Machine-learning estimates for possibly hypothetical materials (not simulated directly)

Calculations on In0.0625Al0.3125Ga0.625N/Al0.3125Ga0.6875N on GaN(10−10) with ML-HSE06+SOC yield a predicted second layer's gap of 3.68 eV. Calculations on hexagonal Ca₃RhAl₃Si₂ [P6̄2m, No. 189] with ML-r2SCAN meta-GGA yield an interband ε2 (5 eV) of 6.85. Calculations on BaLaPtZn [F-43m] with ML-r2SCAN meta-GGA yield a lowest plasmon of 10.0 eV. Calculations on monoclinic Tm₂CuY₄O₁₀ [P2₁/c, No. 14] (temp. 300 K) with ML-r2SCAN meta-GGA yield a frequency below which heat is carried (90%) of 188 cm-1. With ML-r2SCAN+U, we obtain for orthorhombic Ca₂GaBO₅ [Ima2, No. 46] a gap slope with pressure of 35 meV/GPa. Calculations on monoclinic Cs₂YScTe₄ [P2/m, No. 10] with ML-r2SCAN+rVV10 yield a Young's modulus of 46.4 GPa. Calculations on tetragonal VNi₂Pt [P4/mmm, No. 123] with ML-r2SCAN meta-GGA yield an elastic constant (C13) of 184 GPa. Calculations on Na2K2CdP2 [R-3m] with ML-r2SCAN+SOC yield a valence spin splitting coefficient α of 0.0000 eV Å. Calculations on a H interstitial defect (Hᵢ) in orthorhombic KAuSe [Cmcm, No. 63] (in the growth regime where the defect forms most readily) with ML-r2SCAN+rVV10 with HSE06 band edges (remark: further charges may be stable) yield a formation energy with Fermi level at valence band top (charge -1) of 3.38 eV. With ML-r2SCAN+rVV10, we obtain for orthorhombic I₃Cl [Cmc2₁, No. 36] an elastic constant (C13) of 8 GPa. Calculations on ScRu6Cu [P4/mmm] with ML-r2SCAN meta-GGA yield a spin polarisation of current of 3 %. With ML-HSE06 hybrid DFT, we obtain for orthorhombic RbGa₄BiP₆O₂₃ [Pmc2₁, No. 26] a reflectance below the gap of 0.0606. With ML-r2SCAN meta-GGA, we obtain for the (001) face of orthorhombic SrUO₄ [Pbcm, No. 57] (from the bulk band edges) an electron affinity of 2.80 eV. Calculations on Th2Cu9P3Se9S7 [Pmn21] with ML-r2SCAN meta-GGA yield a hole density of states mass of 1.49 m_e. With ML-r2SCAN meta-GGA, we obtain for cubic Na₃Mo₁₂Co [Pm3̄m, No. 221] a magnetisation of 0.012 T. Calculations on ZrCr3Ge2N2 [P3m1] with ML-r2SCAN meta-GGA yield a rms Fermi velocity of 2.67 ×10⁵ m/s.